# Predictions of a model fitted to DFT for possibly hypothetical materials (not calculations)

[ML-DFT-r2SCAN] PtCuSe2 (I-42d, no. 122), neutral Cu vacancy, at the Cu-rich extreme: E_f = 0.74 eV
[ML-r2SCAN+rVV10] HgCd2Se3 (I-4m2, no. 119), neutral Se vacancy, at the Se-rich extreme: E_f = 1.89 eV
[ML-DFT-r2SCAN] Au4Er (I4/m, no. 87), neutral Er vacancy, at the Er-rich extreme: E_f = 4.09 eV
[ML-DFT-r2SCAN] Ti11NiO24 (Pmmm, no. 47), neutral O vacancy, at the O-rich extreme: E_f = 0.57 eV
[ML-DFT-r2SCAN] CrC3N3H6S6 (R-3, no. 148), neutral N vacancy, at the N-rich extreme: E_f = 2.31 eV
[ML-DFT-r2SCAN] ZnB2GeN4 (I-42m), neutral Zn vacancy, Zn-rich: E_f = 4.46 eV
[ML-DFT-r2SCAN] SiSn9O20 (C2/m, no. 12), neutral Sn vacancy, at the Sn-rich extreme: E_f = 11.48 eV
[ML-DFT-r2SCAN] CrMoN2 (P63/mmc), neutral N vacancy, N-rich: E_f = 1.60 eV
[ML-DFT-r2SCAN] Re2CrO8 (P-3m1, no. 164), neutral Cr vacancy, at the Cr-rich extreme: E_f = 4.76 eV
[ML-DFT-r2SCAN] TiO2 (Pa-3, no. 205), neutral Ti vacancy, at the Ti-rich extreme: E_f = 13.35 eV
[ML-DFT-r2SCAN] Mn3Te (P-1), neutral Te vacancy, Te-rich: E_f = 2.07 eV
[ML-DFT-r2SCAN] PrNdCu2Sn2 (P63mc), neutral Pr vacancy, Pr-rich: E_f = 3.62 eV
[ML-DFT-r2SCAN] Pa5Pb2O9 (P4/mmm, no. 123), neutral O vacancy, at the O-rich extreme: E_f = 6.23 eV
[ML-r2SCAN+rVV10] BiCaSe2F (P4/nmm, no. 129), neutral F vacancy, at the F-rich extreme: E_f = 5.13 eV
[ML-DFT-r2SCAN] C17H16O5 (P-1, no. 2), neutral C vacancy, at the C-rich extreme: E_f = 0.21 eV
[ML-DFT-r2SCAN] Ir2Ta4C (Fd-3m, no. 227), neutral Ta vacancy, at the Ta-rich extreme: E_f = 3.17 eV
[ML-DFT-r2SCAN] ScIn3O6 (Ia-3, no. 206), neutral Sc vacancy, at the Sc-rich extreme: E_f = 14.29 eV
[ML-DFT-r2SCAN] Sm2PbTeO7 (Ama2, no. 40), neutral O vacancy, at the O-rich extreme: E_f = 2.67 eV
[ML-DFT-r2SCAN] NbZrN2 (R-3m, no. 166), neutral N vacancy, at the N-rich extreme: E_f = 2.43 eV
[ML-DFT-r2SCAN] Sc5Zr2N8 (Immm), neutral N vacancy, N-rich: E_f = -0.42 eV
[ML-r2SCAN+rVV10] CsSb2O4(NO4) (C2/m), neutral Sb vacancy, Sb-rich: E_f = 9.07 eV
[ML-DFT-r2SCAN] Zn6In3Ag3GeSe15 (Pnma), neutral Se vacancy, Se-rich: E_f = 1.14 eV
[ML-DFT-r2SCAN] Sn3Ga5 (C2/c, no. 15), neutral Sn vacancy, at the Sn-rich extreme: E_f = 0.35 eV
[ML-r2SCAN+rVV10] Rb6K2Te15O5 (P2_12_12_1, no. 19), neutral Rb vacancy, at the Rb-rich extreme: E_f = 3.48 eV
[ML-DFT-r2SCAN] LiSb3O8 (P2_1/c, no. 14), neutral Sb vacancy, at the Sb-rich extreme: E_f = 10.80 eV
[ML-r2SCAN+rVV10] W2AgTmO8 (C2/m, no. 12), neutral O vacancy, at the O-rich extreme: E_f = 4.68 eV
[ML-DFT-r2SCAN] Zr15PbO32 (P2_1/m, no. 11), neutral Pb vacancy, at the Pb-rich extreme: E_f = 6.49 eV
[ML-r2SCAN+U] ZrPtCu2O5 (Pnma, no. 62), neutral O vacancy, at the O-rich extreme: E_f = 3.16 eV
[ML-r2SCAN+rVV10] Al2Ca3As4 (C2/c, no. 15), neutral Al vacancy, at the Al-rich extreme: E_f = 3.48 eV
[ML-r2SCAN+rVV10] Ca4GeTe2 (Pnma), neutral Te vacancy, Te-rich: E_f = 4.38 eV
[ML-DFT-r2SCAN] Li2Sb (P-62c, no. 190), neutral Li vacancy, at the Li-rich extreme: E_f = 1.44 eV
[ML-r2SCAN+rVV10] SnIn2Te (I-42d, no. 122), neutral In vacancy, at the In-rich extreme: E_f = 1.58 eV